crystal	space group	functional	remark	ω_max(Γ) [cm⁻¹]
tetragonal Pt3Cu	P4/mmm	ML-r2SCAN	without LO-TO splitting	219
monoclinic BaNb6O16	Cm	ML-r2SCANh	without LO-TO splitting	933
triclinic thallic iodate (Tl(IO3)3)	P-1	ML-r2SCAN+rVV10	without LO-TO splitting	828
monoclinic Zn2SiF8	C2/m	ML-r2SCAN	without LO-TO splitting	762